Machine-learning estimates, not calculations

compound & symmetry & system & theory & result \\
\hline
4H-SiC & - & W replacing C neighboring P replacing Si (WC–PSi) & ML-predicted DFT-HSE06 & binding energy E$_b$ for Fermi energy at the conduction band edge (isolated defects minus complex) 1.12 eV \\
α-quartz SiO2 & P3221 & F on O's site next to Y on Si's site & ML-DFT-HSE06 & binding energy E$_b$ for ($\mathrm{F_{O}}$-$\mathrm{Y_{Si}}$)$^{×}$ formed from $\mathrm{F_{O}}^{•}$ + $\mathrm{Y_{Si}}$′ (isolated defects minus complex) 2.81 eV \\
beta-Si$_3$N$_4$ & - & interstitial Be atom neighboring Ga replacing Si ($\mathrm{Be_{i}}$–$\mathrm{Ga_{Si}}$) & ML-predicted DFT-HSE06 & binding energy E$_b$ for ($\mathrm{Ga_{Si}}$-$\mathrm{Be_{i}}$)$^{•}$ formed from $\mathrm{Ga_{Si}}$′ + $\mathrm{Be_{i}}^{••}$ (isolated defects minus complex) 1.73 eV \\
InGaZnO4 & P2/m & Sc on In's site next to interstitial Mn, an ordered alloy & ML-estimated DFT-HSE06 & binding energy E$_b$ for Fermi energy at mid-gap (isolated defects minus complex) 0.2 eV \\
alpha-Al$_2$O$_3$ & - & interstitial vanadium atom neighboring Mg replacing Al & estimated DFT-HSE06 & binding energy E$_b$ for ($\mathrm{Mg_{Al}}$-$\mathrm{vanadium_{i}}$)$^{×}$ formed from $\mathrm{Mg_{Al}}$′ + $\mathrm{vanadium_{i}}^{•}$ (isolated defects minus complex) 0.68 eV \\
m-HfO$_2$ & - & vacancy on the Hf sublattice neighboring Be replacing Hf (VHf–BeHf) & ML-estimated DFT-HSE06 & binding energy E$_b$ for ($\mathrm{Be_{Hf}}$-$\mathrm{V_{Hf}}$)′ formed from $\mathrm{Be_{Hf}}$′ + $\mathrm{V_{Hf}}^{×}$ (isolated defects minus complex) 1.45 eV \\
rock-salt MgO & - & vacancy on the Mg sublattice neighboring Sb replacing Mg (VMg–SbMg) & ML-DFT-HSE06 & binding energy E$_b$ for ($\mathrm{Sb_{Mg}}$-$\mathrm{V_{Mg}}$)$^{••}$ formed from $\mathrm{Sb_{Mg}}^{•••}$ + $\mathrm{V_{Mg}}$′ (isolated defects minus complex) 1.84 eV \\
hexagonal GaN & - & vacancy on the Ga sublattice neighboring Si replacing Ga (VGa–SiGa) & ML-estimated DFT-HSE06 & binding energy E$_b$ for ($\mathrm{Si_{Ga}}$-$\mathrm{V_{Ga}}$)′ formed from $\mathrm{Si_{Ga}}^{•}$ + $\mathrm{V_{Ga}}$′′ (isolated defects minus complex) 1.23 eV \\
diamond cubic Si & Fd$\bar{3}$m & substitutional Se neighboring substitutional Mo (SeSi–MoSi) & ML-estimated DFT-HSE06 & binding energy E$_b$ for ($\mathrm{Mo_{Si}}$-$\mathrm{Se_{Si}}$)$^{×}$ formed from $\mathrm{Mo_{Si}}^{×}$ + $\mathrm{Se_{Si}}^{×}$ (isolated defects minus complex) 1.21 eV \\
wurtzite AlN & P63mc & Fe on Al's site next to a vacancy of Al & surrogate DFT-HSE06 & binding energy E$_b$ for ($\mathrm{Fe_{Al}}$-$\mathrm{V_{Al}}$)′ formed from $\mathrm{Fe_{Al}}^{×}$ + $\mathrm{V_{Al}}$′ (isolated defects minus complex) 0.38 eV \\
bixbyite In2O3 & Ia-3 & Sc on In's site next to interstitial vanadium (V, which isn't a vacancy) & ML-estimated DFT-HSE06 & binding energy E$_b$ for neutral pair from neutral constituents (isolated defects minus complex) 0.26 eV \\
beta-Ga2O3 & C2/m & Al on Ga's site next to Se on O's site & estimated DFT-HSE06 & binding energy E$_b$ for neutral pair from neutral constituents (isolated defects minus complex) -0.14 eV \\